- crystalline BiNi gate on ZrO2: ML-r²SCAN (remark: a learned potential made the glass) unrelaxed work of separation 0.17 J m⁻²
- CsCdInS3 (Cmcm), (311) facet, from the bulk band edges: ML-HSE06 ionization potential 5.96 eV
- KTa0.5Sb0.5O3/CaTiO3 heterostructure on a (001) SrTiO3 substrate: an ML model of a dielectric-dependent hybrid with spin–orbit coupling (remark: this method failed a lab check) valence band offset ΔE_v (positive if lower in CaTiO3) -0.73 eV
- Ga12Ag4Ir3Pd2 (P-3m1): ML-r²SCAN unscreened plasma frequency 4.87 eV
- Sr2P2O7 (Pnma), (001) facet, from the bulk band edges: ML-HSE06 ionization potential 7.19 eV
- BaHfSe3 (P21/c): ML-HSE06 predicted energy gap 1.23 eV
- Sm3Y2Ir2Bi (I-42m): ML-r²SCAN G 25.6 GPa
- cubic Na2S(111)/hexagonal MoSe2(0001): ML-r²SCAN+rVV10 with HSE06 band edges valence band offset ΔE_v (positive if lower in MoSe2) 0.15 eV
- ordered Cs0.5Rb0.5PrC2O6 (P1): ML-r²SCAN average electron effective mass 2.55 m0
- Na3Bi3SnSe8 (R-3m): ML-r²SCAN effective hole mass 0.75 m0
- amorphous Ge–Si–S (29 at.% Ge, 9 at.% Si and 62 at.% S): an ML model of a learned potential specific mass 2.62 g cm⁻³
- Ce4SiO10 (P213): ML-r²SCAN+U bulk modulus B 158 GPa
- CaLaAgZnO4 (P2/c): ML-r²SCAN predicted energy gap 2.64 eV
- LaCoGe (I41md): ML-r²SCAN+rVV10 predicted energy gap 0.00 eV
- Sc6Nb3Ge3Os5N5 (C2/m): ML-r²SCAN room-temperature resistivity 74 micro-ohm cm
- OsRu gate on HfO2, interfacial oxygen 4.5 nm⁻²: ML-r²SCAN (remark: a learned potential made the glass) unrelaxed work of separation 2.15 J m⁻²
- CsNbO3 (R3c): ML-PBEsol formation energy per atom -2.53 eV per atom
- SbSiS3 (R-3), pair of Sb_Si and Si_Sb antisite defects, charge: 0: ML-r²SCAN+rVV10 formation energy of a close antisite pair 1.98 eV
- Fm-3m BaTe(100) on F-43m ZnSe(110): ML-r²SCAN+rVV10 with HSE06 band edges valence band offset ΔE_v (positive if lower in ZnSe) 0.59 eV
- C5H10Cl2O2 (P21/c): ML-r²SCAN+rVV10 effective hole mass 10.3 m0
- Na3Ti15SnTe4 (P1): ML-PBEsol predicted energy gap 0.00 eV
- SiGe channel with an Al0.8Si0.2N1.07 dielectric: ML-r²SCAN with hybrid band edges (remark: a learned potential made the glass; this method failed a lab check) conduction band offset (CBO, barrier for electrons) 1.35 eV
- K3La2SbTe6 (C2/m): ML-r²SCAN+rVV10 average electron effective mass 1.04 m0
- Ca2MnGe2O7 (P-421m): ML-r²SCAN+U and HSE06 static dielectric constant ε_0 11.0